Learned estimates of DFT results for possibly hypothetical materials (not first-principles results):

Q: What does ML-r²SCAN+rVV10 give for FrKAgSb in P1̄ (at a temperature of 300 K)?
A: The lattice thermal conductivity κ_pure of isotopically pure material is 0.6 W/m·K.

Task: estimate the ML-r²SCAN+U result for CoAsO₂ in Pca2₁ (at a temperature of 300 K).
Answer: lattice thermal conductivity κ_pure of isotopically pure material 3 W/m·K

Q: What does ML-DFT-r2SCAN give for Cs₂Ce₃Ge₄O₁₅ in Pmn2₁?
A: The κL (avg., isotopically pure, 300 K, r2SCAN-BTE) is 1.1 W/m·K.

Q: What does ML-DFT-r2SCAN give for CaRh₂O₄ in Fd3̄m?
A: The κL (avg., isotopically pure, 300 K, r2SCAN-BTE) is 19 W/m·K.

Task: estimate the ML-r²SCAN+rVV10 result for CsNaHg2Mo3Se8 in Cmme (temperature: 300).
Answer: κL (avg., isotopically pure, 300 K, r2SCAN-BTE) 0.9 W/m·K

Task: estimate the ML-DFT-r2SCAN result for ZrTi₂N₄ in C2/c (at a temperature of 300 K).
Answer: lattice thermal conductivity κ_pure of isotopically pure material 5 W/m·K

Task: estimate the ML-r²SCAN+rVV10 result for Ca₂PdV₂O₈ in Fddd (at a temperature of 300 K).
Answer: lattice thermal conductivity κ_pure of isotopically pure material 3 W/m·K

Q: What does ML-DFT-r2SCAN give for Ag₃InHfO₅ in P2₁/m?
A: The κL (avg., isotopically pure, 300 K, r2SCAN-BTE) is 6 W/m·K.